According to ML-r²SCAN+rVV10 with HSE06 band edges, CoSi2(111)/InGa3N4(010) [wurtzite (11-20)] (remark: this method failed a lab check) has an electron barrier of 0.10 eV.
At the ML-r²SCAN+rVV10 level, a (110) slab of Rh8Al (Cmcm, #63) shows a work function of 4.82 eV.